Neural-network predictions for known or invented materials (not first-principles results).

Pb3Bi2 in C2/c by ML-r2SCAN+rVV10 -> permittivity at 633 nm (ε1) -16.0
tetragonal Ca-Pd-Mg compound CaPd3Mg4 in P4/mmm, #123 by ML-r²SCAN -> permittivity at 633 nm (ε1) -14.2
orthorhombic strontium calcium silicide Sr4CaSi2 in Pnma, #62 by ML-r²SCAN -> permittivity at 633 nm (ε1) 7.1
Ba2PdAl10 in I4/mmm by ML-r²SCAN -> permittivity at 633 nm (ε1) 1.7
tetragonal Mg-Ni-Pt compound Mg5Ni4Pt in P4/mmm, #123 by ML-r²SCAN -> permittivity at 633 nm (ε1) -8.5
tetragonal Ti-Ni-Fe compound Ti5NiFe2 in I4/mmm, #139 by ML-r²SCAN -> permittivity at 633 nm (ε1) 4.7
Al12Ge6P6W11 in P4/mmm by ML-r²SCAN -> permittivity at 633 nm (ε1) 16.0
tetragonal W-Zn-Pd compound W2Zn9Pd in P4/mmm, #123 by ML-r²SCAN -> permittivity at 633 nm (ε1) 2.4
rhombohedral Ca-Ni-Zr compound Ca3Ni7Zr2 in R-3m, #166 by ML-r²SCAN -> permittivity at 633 nm (ε1) -5.7
cubic PmPrNi2HgPd4 in F-43m, #216 by ML-r²SCAN -> permittivity at 633 nm (ε1) -2.4
cubic strontium rhodium titanium oxide Sr2RhTiO6 in Fm-3m, #225 by ML-r²SCAN -> permittivity at 633 nm (ε1) 7.1
tetragonal Ca2Al2Cr2Ga3Sn in P-4m2, #115 by ML-r²SCAN -> permittivity at 633 nm (ε1) 5.7
monoclinic Ba-Al-Ga-Pd compound Ba2AlGa4Pd3 in Pm, #6 by ML-r²SCAN -> permittivity at 633 nm (ε1) -9.8
orthorhombic Hf5Si2Te2 in Cmce, #64 by ML-r²SCAN -> permittivity at 633 nm (ε1) 2.0
orthorhombic La2As3Au in Pnma, #62 by ML-r²SCAN -> permittivity at 633 nm (ε1) 13.2
cubic Mg-Hf-Au-Zn compound MgHfAuZn in F-43m, #216 by ML-r²SCAN -> permittivity at 633 nm (ε1) -3.8
BaPdGaAu in Pm by ML-r²SCAN -> permittivity at 633 nm (ε1) -5.2
cubic Y-Ag-Au-Al compound YAgAuAl in F-43m, #216 by ML-r²SCAN -> permittivity at 633 nm (ε1) -9.5
NiPd2Bi in R-3m by ML-r²SCAN -> permittivity at 633 nm (ε1) -5.0
Sc2NiPd2PtPb2 in Cm by ML-r²SCAN -> permittivity at 633 nm (ε1) 0.0
rhombohedral Y3Si2GePd10 in R-3m, #166 by ML-r²SCAN -> permittivity at 633 nm (ε1) -1.4
tetragonal Mg-Pd-Sn-Hf compound Mg2Pd3SnHf4 in P-4m2, #115 by ML-r2SCAN+rVV10 -> permittivity at 633 nm (ε1) 0.1
triclinic Fe-Ru-W compound FeRuW4 in P1, #1 by ML-r²SCAN -> permittivity at 633 nm (ε1) 2.2
Hf2ZrCu4Si4 in Immm by ML-r²SCAN -> permittivity at 633 nm (ε1) 10.7
hexagonal Sr-Y-Bi compound SrY3Bi4 in P6_3/mmc, #194 by ML-r²SCAN -> permittivity at 633 nm (ε1) 6.7
MgTaZn2 in P4/mmm by ML-r²SCAN -> permittivity at 633 nm (ε1) 3.4
monoclinic Sc-Mg-Ga compound Sc3Mg2Ga4 in C2/m, #12 by ML-r²SCAN -> permittivity at 633 nm (ε1) 1.2
tetragonal Pt-In-Pd compound Pt2In9Pd in P4/mmm, #123 by ML-r²SCAN -> permittivity at 633 nm (ε1) -18.9
cubic Mg-Ir-Cu-Zn compound MgIrCuZn in F-43m, #216 by ML-r²SCAN -> permittivity at 633 nm (ε1) -10.9
cubic Y-Pt-In compound YPt2In in Fm-3m, #225 by ML-r²SCAN -> permittivity at 633 nm (ε1) -11.7
LiPdH in P4/mmm by ML-r²SCAN -> permittivity at 633 nm (ε1) 0.1
NbSiNi5W2 in Pnma by ML-r²SCAN -> permittivity at 633 nm (ε1) 2.2